{"compound": "NbIrCu3", "space_group": "Cmcm", "method": "ML-r2SCAN", "vm [km/s]": 2.80}
{"compound": "Mg4SnZn", "space_group": "P21/m", "method": "ML-r2SCAN", "vm [km/s]": 2.60}
{"compound": "orthorhombic Y2Ir2Zn", "space_group": "Immm", "method": "ML-r2SCAN", "vm [km/s]": 2.28}
{"compound": "tetragonal MoV2PtN", "space_group": "P4/mmm", "method": "ML-r2SCAN", "vm [km/s]": 3.97}
{"compound": "orthorhombic Y2Ir3Al", "space_group": "Cmmm", "method": "ML-r2SCAN", "vm [km/s]": 2.53}
{"compound": "cubic ZrGeNiAl", "space_group": "F-43m", "method": "ML-r2SCAN", "vm [km/s]": 3.26}
{"compound": "tetragonal Y5Ru2Sb", "space_group": "I4/mcm", "method": "ML-r2SCAN", "vm [km/s]": 2.12}
{"compound": "monoclinic Sr2ScHfN4", "space_group": "P2/m", "method": "ML-r2SCAN+rVV10", "vm [km/s]": 4.15}
{"compound": "SrCaMgAs2", "space_group": "Cmc21", "method": "ML-r2SCAN+rVV10", "vm [km/s]": 3.15}
{"compound": "tetragonal dithorium trisulfide", "space_group": "P4/mmm", "method": "ML-r2SCAN", "vm [km/s]": 2.58}
{"compound": "orthorhombic La2Pt5Si", "space_group": "Imm2", "method": "ML-r2SCAN", "vm [km/s]": 1.74}
{"compound": "tetragonal ZrTi7ZnIn9", "space_group": "I-4", "method": "ML-r2SCAN", "vm [km/s]": 3.07}